* amorphous In0.67Si0.05Se0.28: ML-r2SCAN+rVV10 (remark: a learned potential made the glass) density 6.0 g/cm3
* La2SrO4 (Cmcm, orthorhombic): ML-r²SCAN clamped-ion dielectric permittivity ε(∞) 4.0